Compound, Symmetry, Case, Functional, Remark, Result
Ca1 O6 Ti2 Zn1, No. 146, -, ML-r²SCAN, -, B0 162 GPa
O6 Tl4 Zn1, No. 166, -, ML-r²SCAN, -, predicted band gap Eg 0.03 eV
amorphous Ti92Ba8 oxide, -, -, ML-r²SCAN+rVV10, a learned potential made the glass, ΔEf -3.33 eV per atom
film of P4₂/mnm ZnF₂(110) on Pnma SrH₂(001), -, -, ML-r²SCAN+rVV10 with HSE06 band edges, -, valence band discontinuity ΔEv (positive if higher in the film) -2.72 eV
Ag5 Ga6 Ir1, No. 166, -, ML-r²SCAN, -, bare plasma frequency ωpl 5.81 eV
Ge₀.₁₉As₀.₁₄Te₀.₅₇Se₀.₁ glass, -, -, an ML model of a learned potential, -, mass density 5.13 g/cm³
Zr4RhC2, Cmcm, -, ML-r²SCAN, -, shear modulus of elasticity 91 GPa
non-crystalline Fe₀.₆₁Co₀.₂₂Ga₀.₁₂Zr₀.₀₅, -, -, ML-r²SCAN, a learned potential made the glass, ΔEf 0.01 eV per atom
amorphous 86.4ZnO·13.6Al2O3, -, -, ML-r²SCAN+rVV10, a learned potential made the glass, ΔEf -2.00 eV per atom
"Fm-3m TmN(100) on Fm-3m K2S(111), fit 2", -, -, ML-r²SCAN+rVV10 with HSE06 band edges, 4f levels left out, valence band discontinuity ΔEv (positive if higher in the film) 1.53 eV
F-43m TmNiSb(110) on Fm-3m CdF2(111), -, -, ML-r²SCAN+rVV10 with HSE06 band edges, 4f levels left out, valence band discontinuity ΔEv (positive if higher in the film) 5.04 eV
La₀.₅₂Hf₀.₄₁Ga₀.₀₇O₁.₇₁ glass, -, -, ML-r²SCAN, a learned potential made the glass, low-frequency dielectric constant 22.0
interface between YSe and β-Ga₂O₃(100), -, -, ML-r²SCAN with HSE06 band edges, this method failed a lab check, φBn 0.17 eV
La5PtSe4, I4/mmm, (110) surface, ML-r²SCAN, -, work function Φ 2.48 eV
(104)-oriented Co4 Sc3 Ta1 surface, No. 123, -, ML-r²SCAN, -, work function Φ 4.04 eV
Mg1 N2 Ta1, No. 123, -, "ML-r²SCAN, from the Fermi surface", -, mean intraband plasma frequency 6.69 eV
RhBi, Pnma, (010) surface, ML-r²SCAN, -, energy of fluorine adsorption with the regularized-restored SCAN (r²SCAN) functional -0.05 eV
Ir2S3, Cm, at 300 K, ML-r²SCAN+rVV10, -, isotopically pure lattice thermal conductivity 27.9 W m-1 K-1
Cs2 Ge4 O9, No. 2, -, ML-r²SCAN, -, high-frequency dielectric constant ε∞ (r2SCAN) 2.82
R32 Ni₃S₂(101̄1) deposited on P4₂/mnm ZnF₂(100), -, -, ML-r²SCAN+rVV10 with HSE06 band edges, this method failed a lab check, φBn 1.26 eV
N1 Y1, No. 186, -, ML-r²SCAN, without LO-TO splitting, highest-frequency Γ mode without LO–TO splitting 480 cm^-1
Cs2 O4 Rb2 Ti1, No. 2, -, ML-r²SCAN, -, effective mass (holes) 10.1 m_0
Hf3Sc6Nb9BC12, Cm, -, ML-r²SCAN, -, B0 181 GPa
(101̄0)-oriented Cu1 In1 Nd1 surface, No. 189, -, ML-RPBE, -, H adsorption energy (RPBE) -0.60 eV